Estimates for ideal, clean interfaces

According to ML-estimated r2SCAN+rVV10, the interface between Fe(110) and TiO2-terminated cubic perovskite-structured BaTiO$_3$(001) (remark: this method failed a lab check: a work of adhesion's change between two substrates) has a work of separation of 2.1 J/m². At the ML-estimated r2SCAN+rVV10 level, cubic Ag(100) grown on cubic CoSi$_2$(111) shows a work of separation of 2.19 J/m². According to ML-estimated r2SCAN+rVV10, cubic LaH$_2$(111) grown on orthorhombic W$_2$C(010) has a work of separation of 3.16 J/m². At the ML-estimated r2SCAN+rVV10 level, cubic NiSi$_2$(111) grown on trigonal GeO$_2$(10-10) (remark: this method failed a lab check: work of separation) shows a work of separation of 2.34 J/m². According to ML-estimated r2SCAN+rVV10, 4H SiC(10-10) grown on monoclinic BiO$_2$(111) has a work of separation of 4.44 J/m². At the ML-estimated r2SCAN+rVV10 level, cubic Pt(100) grown on tetragonal KInTe$_2$(110) (remark: this method failed a lab check: work of separation) shows a work of separation of 2.34 J/m². According to ML-estimated r2SCAN+rVV10, tetragonal Zr$_3$Ge(100) grown on cubic Ir(100) has a work of separation of 5.59 J/m². At the ML-estimated r2SCAN+rVV10 level, P63/mcm Hf5Si3(0001) on P63/mmc Li3As(0001) (remark: this method failed a lab check: work of separation) shows a work of separation of 2.2 J/m². According to ML-estimated r2SCAN+rVV10, P-6m2 MoP(0001) on P6/mmm MgB2(10-11) has a work of separation of 4.59 J/m². According to ML-estimated r2SCAN+rVV10, the interface between Pt(111) and litharge-structured SnO(001) (remark: this method failed a lab check: a work of adhesion's change between two substrates) has a work of separation of 2.3 J/m². At the ML-estimated r2SCAN+rVV10 level, cubic K(110) grown on cubic Pt(110) shows a work of separation of 1.87 J/m². According to ML-estimated r2SCAN+rVV10, cubic BaMoO$_3$(100) grown on tetragonal MnAl(001) has a work of separation of 3.68 J/m². According to ML-estimated r2SCAN+rVV10, cubic VTc(100) grown on cubic InAs(110) (remark: this method failed a lab check: work of separation) has a work of separation of 2.83 J/m². At the ML-estimated r2SCAN+rVV10 level, hexagonal LiPd(0001) grown on orthorhombic Ca$_2$Ga$_2$O$_5$(010) (remark: this method failed a lab check: work of separation) shows a work of separation of 2.41 J/m². According to ML-estimated r2SCAN+rVV10, tetragonal IrO$_2$(100) grown on monoclinic Cu$_2$SnS$_3$(010) (remark: this method failed a lab check: work of separation) has a work of separation of 1.55 J/m². According to ML-estimated r2SCAN+rVV10, Pnma Ru2Si(001) on I-42d CuBSe2(101) (remark: this method failed a lab check: work of separation) has a work of separation of 2.36 J/m². At the ML-estimated r2SCAN+rVV10 level, Pm-3m MgPd(111) on P63/mmc NiSb(10-10) shows a work of separation of 2.14 J/m². According to ML-estimated r2SCAN+rVV10, P63/mmc NiAs(10-11) on P-62m TaN(10-10) has a work of separation of 3.43 J/m². At the ML-estimated r2SCAN+rVV10 level, R-3m Sb(0001) on R-3 CaPdF6(01-12) (remark: this method failed a lab check: work of separation) shows a work of separation of 0.73 J/m². According to ML-estimated r2SCAN+rVV10, P-6m2 LiPd(10-10) on I4/mcm W2B(211) has a work of separation of 3.87 J/m². At the ML-estimated r2SCAN+rVV10 level, orthorhombic LaYO$_3$(110) grown on hexagonal K$_3$Sb(10-10) shows a work of separation of 0.76 J/m². At the ML-estimated r2SCAN+rVV10 level, orthorhombic CrB$_4$(101) grown on cubic Cu(110) shows a work of separation of 3.07 J/m². According to ML-estimated r2SCAN+rVV10, cubic Co$_2$MnSi(110) grown on cubic GeTe(100) (remark: this method failed a lab check: work of separation) has a work of separation of 1.76 J/m². At the ML-estimated r2SCAN+rVV10 level, Fd-3m ZnCr2O4(110) on P-4m2 InGaAs2(112) [zincblende (110)] shows a work of separation of 1.28 J/m². According to ML-estimated r2SCAN+rVV10, tetragonal ZrS(001) grown on HfO$_2$(010) (Pbca) (remark: this method failed a lab check: work of separation) has a work of separation of 1.85 J/m². According to ML-estimated r2SCAN+rVV10, Fm-3m Pt(100) on R-3m RbSmS2(10-11) (remark: this method failed a lab check: work of separation) has a work of separation of 1.45 J/m². At the ML-estimated r2SCAN+rVV10 level, Fm-3m TiC(100) on Pm-3m NdCd(100) shows a work of separation of 2.18 J/m². At the ML-estimated r2SCAN+rVV10 level, P63/mmc Mo2GaC(0001) on P-3m1 MgAl2C2(0001) (remark: this method failed a lab check: work of separation) shows a work of separation of 2.94 J/m². At the ML-estimated r2SCAN+rVV10 level, orthorhombic Cr$_3$C(010) grown on monoclinic NbAs$_2$(001) shows a work of separation of 4.83 J/m². According to ML-estimated r2SCAN+rVV10, hexagonal HfB$_2$(10-11) grown on orthorhombic P(010) (remark: this method failed a lab check: work of separation) has a work of separation of 1.4 J/m². At the ML-estimated r2SCAN+rVV10 level, tetragonal CoGa$_3$(100) grown on rhombohedral Ti$_8$C$_5$(01-12) shows a work of separation of 3.16 J/m². According to ML-estimated r2SCAN+rVV10, orthorhombic Ir$_3$Si$_4$(100) grown on cubic Pb(100) has a work of separation of 1.71 J/m².